| Formula | Space group | System | Theory | Remark | Result |
|---|---|---|---|---|---|
| amorphous hafnium lutetium oxynitride (Lu/(Hf+Lu) = 0.13, N/(N+O) = 0.22) | - | - | ML-r2SCAN+rVV10 | a learned potential made the glass | mean bond length 2.138 Å |
| Hg2SeS4 | C2, No. 5 | - | ML-r2SCAN | - | hole polaron binding 33 meV |
| CrZn6B | P4/mmm | - | ML-r2SCAN | - | transverse sound speed 2.71 km/s |
| MnIn7 | Fm-3m | - | ML-r2SCAN | - | unscreened plasma energy of free electrons 6.73 eV |
| LaCa2Au6 | Cc, No. 9 | - | ML-r2SCAN | - | unscreened plasma energy of free electrons 3.45 eV |
| Mg2Cd4Si3Sb3P5 | P21/c | - | ML-r2SCAN+rVV10 | - | zero point energy 38.3 meV/atom |
| Mn2CoGe | Imm2 | - | ML-r2SCAN | - | vibrational free energy (298 K) -14 meV/atom |
| PdTeO3 | P21/m | at 300 K | ML-r2SCAN+rVV10 | - | isochoric heat capacity 2.16 MJ/(m³ K) |